Task: estimate the ML-r2SCAN and HSE06 result for LiUO3Br (Imma).
Answer: electronic permittivity 3.66

Q: What does ML-r2SCAN+rVV10 with HSE06 band edges give for the hexagonal Tc(101̄0)/cubic MgS(100) interface (remark: this method failed a lab check)?
A: The electron barrier is 0.87 eV.

Task: estimate the ML-HSE06 with spin–orbit coupling result for Si0.46875Ge0.53125/Si0.75Ge0.25 on Si0.875Sn0.125(001) (remark: this method failed a lab check).
Answer: hole barrier from the first layer into the second 0.15 eV

Q: What does ML-r2SCAN+rVV10 give for Bi4Sb2Se9 (P4/m)?
A: The formation energy is -0.31 eV/atom.

Q: What does ML-r2SCAN with HSE06's shift give for B₀.₄₅Si₀.₄₁K₀.₁₄OxNy glass (N/(N+O) = 0.47) (remark: a learned potential made the glass; this method failed a lab check)?
A: The estimated Tauc gap is 4.96 eV.

Q: What does ML-r2SCAN give for Bi14WO24 (P1)?
A: The electronic permittivity is 5.24.

Q: What does ML-r2SCAN give for the (111) surface plane of GdY₇P₁₄S₂O₄₀ (#59)?
A: The surface energy is 0.74 J/m2.

Task: estimate the ML model of a learned potential result for As₉Ga₈Sb₄₀Se₄₃ glass.
Answer: density 5.36 g/cm³

Task: estimate the ML-r2SCAN result for Ba₄Pd₅Au₂ (#10).
Answer: shear modulus 20.7 GPa

Q: What does ML-r2SCAN+rVV10 give for SrIn₂Si₂Se₇ (#62)?
A: The formation energy is -0.86 eV/atom.

Q: What does ML-r2SCAN+rVV10 give for rhombohedral Sb₂Te₃(0001) covered by orthorhombic Te₂SO₇(010) (remark: this method failed a lab check)?
A: The work of separation is 0.13 J/m².

Q: What does ML-r2SCAN give for the (210) surface of Ca11In3Ga4 (Fm-3m)?
A: The surface energy is 0.74 J/m2.

Q: What does ML-r2SCAN give for RhPd₇ (#225)?
A: The plasma frequency is 6.09 eV.

Task: estimate the ML-r2SCAN+rVV10 result for CdSnGe₂Te₄ (#123).
Answer: estimated band gap 0.00 eV

Q: What does ML-r2SCAN give for BaLaCuO₄ (#107)?
A: The estimated band gap is 0.40 eV.

Task: estimate the ML-r2SCAN result for Au₅ZnCo₆ (#65).
Answer: plasma frequency 5.39 eV

Q: What does an ML model of a dielectric-dependent hybrid with spin–orbit coupling give for the SrSn₀.₂₅Ti₀.₇₅O₃/Ba₀.₅Pb₀.₅TiO₃ heterojunction, (001) orientation, at the in-plane lattice constant of SrTiO₃ (remark: this method failed a lab check)?
A: The hole barrier from the first layer into the second is -1.11 eV.

Q: What does ML-r2SCAN+rVV10 give for the (011) surface plane of LiCs₄InO₃ (#62)?
A: The surface energy is 0.28 J/m2.

Q: What does ML-r2SCAN give for Li₂PtSn (#216)?
A: The estimated band gap is 0.00 eV.

Task: estimate the ML-r2SCAN result for the (101) surface plane of AgCu₂TaSe₄ (#111).
Answer: surface energy 0.48 J/m2

Task: estimate the ML-r2SCAN result for the (100) surface plane of Al₄Co₂Cu₈Ir₂Au₃ (#225).
Answer: work function 4.71 eV

Q: What does ML-r2SCAN give for the amorphous HfSiO₄/SbSr interface (remark: a learned potential made the glass; this method failed a lab check)?
A: The effective work function is 3.74 eV.

Task: estimate the ML-r2SCAN, without spin-orbit coupling, averaged at 300 K, over all directions result for RbCuHfSeS₂ (#63).
Answer: mean hole mass 0.56 mₑ

Task: estimate the ML-r2SCAN with hybrid band edges result for amorphous Be₀.₅Si₀.₅O₁.₀₉N₀.₂₇ on a 4H-SiC substrate (remark: a learned potential made the glass; this method failed a lab check).
Answer: electron barrier 2.32 eV

Task: estimate the ML-r2SCAN result for the (010) surface plane of Cu₈Rh₇Al₁₅ (#44).
Answer: surface energy 1.57 J/m2

Q: What does ML-r2SCAN+rVV10 give for C₃₈H₃₀Ge₂O₂Pt (#2)?
A: The formation energy is 0.00 eV/atom.

Q: What does ML-r2SCAN give for Ge₀.₅₁B₀.₂₂Al₀.₁₇Si₀.₁O₁.₈₀₅ glass (remark: a learned potential made the glass)?
A: The static dielectric constant is 5.37.

Q: What does ML-r2SCAN+rVV10 give for the interface between La(111) and PtSi(011) (remark: this method failed a lab check)?
A: The work of separation is 3.20 J/m².

Task: estimate the ML-HSE06 result for Tl₄AtBr₃ (#65).
Answer: estimated band gap 2.24 eV

Task: estimate the ML-LDA result for Mg₇AlZnPd₂Au₅ (#187).
Answer: formation energy -0.56 eV/atom

Task: estimate the ML-r2SCAN+rVV10 result for the (001) surface plane of V₂Te₃Pt (#31).
Answer: surface energy 0.30 J/m2

Q: What does ML-r2SCAN give for CaPb3S4 (Pm)?
A: The electronic permittivity by r2SCAN is 9.9.